1. Fr2Ta2O6F (Fd-3m, no. 227): ML-HSE predicted band gap 0.00 eV
2. melt-quenched amorphous germanium-antimony-selenium-sulfur (16 at.% Ge, 18 at.% Sb, 48 at.% Se and 18 at.% S): ML-r2SCAN with HSE06's shift (remark: a learned potential made the glass; this method failed a lab check) predicted Tauc gap 1.79 eV
3. NiBi (P63/mmc), Ni and Bi on each other's sites, charge: 0: ML-r²SCAN energy to exchange two nearby atoms 3.72 eV
4. Rb2Nb3Ge (Pmma): ML-r²SCAN bulk modulus 22.2 GPa